Estimated by a model fitted to DFT

## P6_1 In2Se3(10-10) covered by Fm-3m Co(100)
estimated r2SCAN+rVV10 results
remark: this method failed a lab check: work of separation
work of separation: 1.94 J m⁻²

## P4/mmm FePd(101) covered by P4/mmm CoPt(101)
estimated r2SCAN+rVV10 results
work of separation: 3.93 J m⁻²